# ML estimates for real and hypothetical materials

formula	symmetry	method	hole effective mass [m₀]
Na3Zn2PaS6	C2/m	ML-DFT-r2SCAN	1.62
LiMoP2O7	P21	ML-r2SCAN+U	13.1
C10H6Te2	Pmmm	ML-DFT-r2SCAN	1.86
MgAl2(TiO4)2(OH)2·8H2O	P-1	ML-DFT-r2SCAN	12.1
Bi2Mn2Mg6Te2S9	P-1	ML-DFT-r2SCAN	0.95
YNaCsCl5	P2_1	ML-r2SCAN+rVV10	8.5
Hf4H8Li2O8	P-1	ML-r2SCAN+rVV10	2.46
ordered Sr2Mg0.5Zn0.5SbN	P-1	ML-r2SCAN+rVV10	0.36